Surrogate-model predictions

When YP(100) (Fm-3m) on Nb3B4(001) (Immm) is calculated with ML-r²SCAN+rVV10, the work of separation is 2.37 J/m².

We ran ML-r²SCAN+rVV10 on TiSi2(021) (Cmcm) on YMg(110) (Pm-3m) and found that its work of separation is 2.69 J/m².

We ran ML-r²SCAN+rVV10 on Ta2Se(001) (P4/nmm) on RuAl2(001) (Fddd) (remark: this method failed a lab check: work of separation) and found that its work of separation is 0.77 J/m².

We ran ML-r²SCAN+rVV10 on NbP(001) (I4_1md) on Ba2ZnAs2(010) (Ibam) (remark: this method failed a lab check: work of separation) and found that its work of separation is 1.64 J/m².

When RbYS2(10-14) (R-3m) on Ag2O3(110) (Fdd2) is calculated with ML-r²SCAN+rVV10, the work of separation is 1.98 J/m².

We ran ML-r²SCAN+rVV10 on SrTiO3(100) (Pm-3m) on Sr2NI(11-20) (R-3m) and found that its work of separation is 1.41 J/m².

When I4/mcm Ta2Si(101) on Pnma CaH2(011) is calculated with ML-r²SCAN+rVV10 (remark: this method failed a lab check: work of separation), the work of separation is 2.06 J/m².

When HgIn(10-14) (R-3m) on NbN(10-10) (P-6m2) is calculated with ML-r²SCAN+rVV10, the work of separation is 1.05 J/m².